Machine-learning estimates, not calculations

ML-estimated r2SCAN+rVV10 gives LuPd (111) [Pm-3m] deposited on Tm (0001) [P63/mmc] a work of separation of 2.9 J/m². ML-estimated r2SCAN+rVV10 gives CoSi2 (111) [Fm-3m] deposited on PbTi3O7 (001) [P21/m] (remark: this method failed a lab check: work of separation) a work of separation of 1.68 J/m². ML-estimated r2SCAN+rVV10 predicts that Im-3m Nb(100) on P4/mmm K2PdCl4(001) (remark: this method failed a lab check: work of separation) has a work of separation of 2.19 J/m². ML-estimated r2SCAN+rVV10 predicts that PbS (110) [Fm-3m] deposited on Rh2S3 (001) [Pbcn] has a work of separation of 0.87 J/m².